Estimated by a model fitted to DFT

ML-estimated HSE06 hybrid DFT run on AlN, gallium-tungsten pair (Ga_Al–W_Al) (remark: shallow levels aren't counted) finished: charge-state transition level (0/−) referenced to the VBM = 4.87 eV
ML-predicted HSE06 hybrid DFT run on monoclinic HfO2 (P21/c), Zr on Hf's site next to interstitial Na (remark: shallow levels aren't counted) finished: charge-state transition level (0/−) referenced to the VBM = 5.45 eV
surrogate HSE06 hybrid DFT run on 4H-SiC, indium-hydrogen pair (In_C–H_i) (remark: shallow levels aren't counted) finished: charge-state transition level (2+/+) referenced to the VBM = 0.49 eV
estimated HSE06 hybrid DFT run on GaN, beryllium-silicon pair (Be_Ga–Si_N) (remark: shallow levels aren't counted) finished: charge-state transition level (6+/4+) referenced to the VBM = 0.14 eV
ML-HSE06 hybrid DFT run on HfZrO4 (Pc), C on O's site next to interstitial Cu, an ordered alloy (remark: shallow levels aren't counted) finished: charge-state transition level (−/3−) referenced to the VBM = 5.22 eV
ML-HSE06 hybrid DFT run on hafnon (HfSiO4), fluorine-phosphorus pair (F_O–P_Si) (remark: shallow levels aren't counted) finished: charge-state transition level (2−/4−) referenced to the VBM = 6.45 eV
estimated HSE06 hybrid DFT run on low quartz (SiO2), hafnium-strontium pair (Hf_Si–Sr_Si) (remark: shallow levels aren't counted) finished: charge-state transition level (0/−) referenced to the VBM = 2.95 eV
ML-HSE06 hybrid DFT run on Si, vacancy-potassium pair (V_Si–K_i) (remark: shallow levels aren't counted) finished: charge-state transition level (+/0) referenced to the VBM = 0.24 eV